Predictions of a model fitted to DFT

LaRh6Ge3As in P-6m2 was studied in ML-DFT (r2SCAN), where its intraband plasma frequency equals 3.14 eV. orthorhombic Ta<sub>3</sub>V<sub>6</sub>Ga<sub>4</sub>Co<sub>2</sub>Cu in Fmm2, No. 42 was studied in ML-DFT (r2SCAN), where its intraband plasma frequency equals 1.89 eV. La2In6Co3Ni6P in P4mm was studied in ML-DFT (r2SCAN), where its intraband plasma frequency equals 2.66 eV. orthorhombic TiCuSiAs in Amm2, No. 38 was studied in ML-DFT (r2SCAN), where its intraband plasma frequency equals 2.79 eV.